Learned estimates of DFT results for possibly hypothetical materials (not simulated directly).

Compound  Space group  System  Functional  Remark  Result
CeU3Ta3NbO20  P-1  (010) surface, from the bulk band edges  ML-r2SCAN+U  -  ionization energy 5.24 eV
GeS2  P21/c  -  ML-r2SCAN+rVV10  without LO-TO splitting  highest phonon wavenumber at q = 0 (without LO–TO splitting) 465 cm^-1
SrSeO$_4$ (strontium selenate)  I4$_1$/a  (001) face  ML-DFT (r2SCAN)  -  ionization energy 7.63 eV
Al$_5$Mn (010) surface  Cmmm  -  ML-DFT (r2SCAN)  -  hydrogen adsorption energy calculated with the r²SCAN functional 0.01 eV
Li2In2GeS6  Cc  (010) surface, from the bulk band edges  ML-r2SCAN+rVV10  -  ionization energy 6.76 eV
amorphous P1O1.29N0.14 on GaN  -  -  ML-r2SCAN with hybrid band edges  a learned potential made the glass; this method failed a lab check  E$_c$(insulator) - E$_c$(semiconductor) 4.49 eV
Zr$_2$HfThC$_4$  R3m  neutral vacancy on the C sublattice, C-rich  ML-DFT (r2SCAN)  -  energy of formation 0.15 eV
Au$_3$In/aluminum arsenide (110) stack  -  -  ML-r2SCAN with HSE06 band edges  this method failed a lab check  Schottky barrier Φ$_n$ 1.16 eV
trigonal SrMg$_2$Bi$_2$(0001) on top of cubic Cu$_3$VS$_4$(100)  -  -  ML-r2SCAN+rVV10 with HSE06 band edges  -  E$_v$(film) - E$_v$(substrate) 2.08 eV
amorphous Ta$_{0.49}$Al$_{0.31}$Si$_{0.2}$O$_{2.09}$  -  -  ML-DFT (r2SCAN)  a learned potential made the glass  estimated energy gap including band tails 3.73 eV
In$_{26}$ThP$_{26}$Cl  R3m  -  ML-r2SCAN+rVV10  -  formation enthalpy -0.36 eV atom⁻¹
CuPd$_6$Sc$_5$ (011) surface  Immm  -  ML-RPBE  -  RPBE adsorption energy of H -0.44 eV
NbAgCs$_2$S$_4$  Fddd  Ag-site Sr, in the growth that favours it most  ML-r2SCAN+rVV10 with HSE06 band edges  further charges may be stable  ΔH$_f$ (E$_F$ = E$_{VBM}$ + E$_g$/2) 2.24 eV
ZnFe8GePt5Rh5  P4/m  -  ML-DFT (r2SCAN)  -  estimated band gap E$_g$ 0.00 eV
Hf$_3$V$_5$As$_8$  R$\bar{3}$m  -  ML-DFT (PBEsol)  -  bulk modulus K 138 GPa
Fe7Co3Al10  P2/m  (001) surface  ML-DFT (r2SCAN)  -  E$_{vac}$ − E$_F$ 4.56 eV